crystal & symmetry & system & theory & remark & result \\
\hline
NiSiN$_{2}$ & Pna2$_{1}$ & - & ML-r²SCAN & - & ion-clamped dielectric constant 7.35 \\
OsRuTa$_{2}$Sb$_{2}$ & P-4m2 & V$_{Sb}$ defect, at the allowed chemical potentials that minimize its formation energy & ML-r²SCAN with HSE06 band edges & further charges may be stable & formation energy (E$_{F}$ = E$_{g}$/2) 5.14 eV \\
amorphous hafnium strontium oxynitride (Sr/(Hf+Sr) = 0.29, N/(N+O) = 0.29) & - & - & ML-r²SCAN+rVV10 & a learned potential made the glass & Young's modulus (Y) 111 GPa \\
Pd$_{2}$PoO$_{4}$ & I4$_{1}$/a & - & ML-HSE & - & estimated bandgap 1.32 eV \\
Fm-3m Al (111) contact on R-3m NaYS$_{2}$ (0001) & - & - & ML-r²SCAN+rVV10 with HSE06 band edges & this method failed a lab check & electron Schottky barrier 2.29 eV \\
P-6m2 MoP (10-10) grown on F-43m InP (110) & - & - & ML-r²SCAN+rVV10 & this method failed a lab check & interfacial work of separation 1.07 J/m^2 \\
Fm-3m Al(100) on R-3m Sr2NI(10-14) & - & - & ML-r²SCAN+rVV10 & this method failed a lab check & interfacial work of separation 0.90 J/m^2 \\
GaSb/In0.375Al0.25Ga0.375Sb on GaSb(001) & - & - & ML-HSE06 with spin–orbit coupling & this method failed a lab check & CBM of In$_{0.375}$Al$_{0.25}$Ga$_{0.375}$Sb relative to GaSb 0.14 eV \\